Approximate values from a learned model for materials that may not exist (not calculations).

ZnV₄Sc in F-43m, No. 216, (111) surface plane
functional: ML-RPBE
adsorption energy of N by RPBE: -2.66 eV

Zn₃Co in Pm-3m, No. 221, (111) surface plane
functional: ML-r2SCAN
adsorption energy of H2O by r2SCAN: -0.42 eV

NpTi4In8 in I4/mmm, (110) surface
functional: ML-BEEF-vdW, on RPBE's structures
adsorption energy of H by BEEF-vdW: -0.37 eV

C₂P in Pnma, No. 62, (210) surface plane
functional: ML-RPBE
adsorption energy of COOH by RPBE: -0.07 eV

Ni₂ScP₂ in P-3m1, No. 164, (10-12) surface plane
functional: an ML model of the study of adsorption in HSE06+D4 (starting from r2SCAN's structures)
adsorption energy of H by HSE06+D4: -0.41 eV

In₂ZnSiN₄ in Pc, No. 7, (010) surface plane
functional: ML-RPBE
adsorption energy of OOH by RPBE: 3.55 eV

RhFe₇ in Cmmm, No. 65, (201) surface plane
functional: an ML model of the study of adsorption in HSE06+D4 (starting from r2SCAN's structures)
adsorption energy of F by HSE06+D4: -1.32 eV

HfCsB₂C₁₃ in Fm-3m, No. 225, (100) surface plane
functional: ML-RPBE
adsorption energy of CO by RPBE: -0.68 eV

NiAuSeAs in R-3m, (0001) surface
functional: an ML model of the study of adsorption in HSE06 (starting from r2SCAN+rVV10's structures)
adsorption energy of COOH by HSE06: 0.06 eV

Ta₃Ti in Pm-3m, No. 221, (111) surface plane
functional: ML-r2SCAN
adsorption energy of F by r2SCAN: -2.46 eV

Ni3Ge2 in Pnma, (013) surface
functional: ML-RPBE
adsorption energy of H by RPBE: -0.49 eV

CdCu₂SiTe₄ in I-42m, No. 121, (001) surface plane
functional: an ML model of the study of adsorption in HSE06 (starting from r2SCAN+rVV10's structures)
adsorption energy of C by HSE06: 4.67 eV

TiFeGe in Pnma, (210) surface
functional: ML-RPBE
adsorption energy of COOH by RPBE: -1.21 eV

GaAuSr₂ in P2₁/m, No. 11, (001) surface plane
functional: ML-RPBE
adsorption energy of OH by RPBE: -1.66 eV

Ni2Ta in P-62m, (11-21) surface
functional: ML-RPBE
adsorption energy of C by RPBE: 1.67 eV

BeZr₂B₃ in P6/mmm, No. 191, (10-13) surface plane
functional: ML-RPBE
adsorption energy of CH3 by RPBE: -0.17 eV

Ti₉PdBa₇Ca₂ in R3m, No. 160, (01-12) surface plane
functional: an ML model of the study of adsorption in HSE06 (starting from r2SCAN+rVV10's structures)
adsorption energy of O by HSE06: -2.86 eV

In2CsTe in P63/mmc, (10-10) surface
functional: an ML model of the study of adsorption in HSE06+D4 (starting from r2SCAN's structures)
adsorption energy of CO by HSE06+D4: -0.22 eV

Tl₄Lu₅B₈ in R-3m, No. 166, (0001) surface plane
functional: ML-BEEF-vdW, on RPBE's structures
adsorption energy of O by BEEF-vdW: 0.81 eV

TmPa₂N₃ in P-3m1, No. 164, (10-12) surface plane
functional: an ML model of the study of adsorption in HSE06 (starting from r2SCAN+rVV10's structures)
adsorption energy of CO by HSE06: -1.61 eV

AlZr₂Si₂ in P4/mbm, No. 127, (100) surface plane
functional: an ML model of the study of adsorption in HSE06 (starting from r2SCAN's structures)
adsorption energy of OH by HSE06: -1.56 eV

Ti₂Mo in C2/m, No. 12, (20-1) surface plane
functional: an ML model of the study of adsorption in HSE06 (starting from r2SCAN's structures)
adsorption energy of O by HSE06: -2.98 eV

Au2MnGe in Fm-3m, (100) surface
functional: an ML model of the study of adsorption in HSE06+D4 (starting from r2SCAN's structures)
adsorption energy of OH by HSE06+D4: -0.06 eV

Hf₈YLa₃N₄ in Pmc2₁, No. 26, (100) surface plane
functional: ML-r2SCAN
adsorption energy of OH by r2SCAN: -2.79 eV

Ir₃CuZn₂Sc₂ in P4/mmm, No. 123, (104) surface plane
functional: ML-RPBE
adsorption energy of N by RPBE: -0.61 eV

Zn₄AuTi₃ in P4/mmm, No. 123, (110) surface plane
functional: ML-RPBE
adsorption energy of OH by RPBE: -1.68 eV

Rh₅CrY₂B₂ in P4/mbm, No. 127, (100) surface plane
functional: ML-r2SCAN
adsorption energy of CO by r2SCAN: -2.52 eV

Fe₇CuSi₄O₁₆ in Pc, No. 7, (110) surface plane
functional: ML-r2SCAN
adsorption energy of CO by r2SCAN: -1.10 eV

Y2HTe in P63mc, (11-21) surface
functional: ML-RPBE
adsorption energy of H by RPBE: -0.85 eV

Sc4RhAu in P4/mmm, (001) surface
functional: an ML model of the study of adsorption in HSE06 (starting from r2SCAN's structures)
adsorption energy of H by HSE06: -0.91 eV

Ge₄Si₅As₃ in P4mm, No. 99, (001) surface plane
functional: ML-RPBE
adsorption energy of H by RPBE: -0.01 eV

CaCu3Y2 in Cmmm, (010) surface
functional: ML-RPBE
adsorption energy of H by RPBE: -0.58 eV